ML estimates (not calculations):

YBi$_{7}$Se$_{9}$S$_{3}$ (P2$_{1}$/m)
functional: ML-r2SCAN+rVV10
bulk modulus B: 39.7 GPa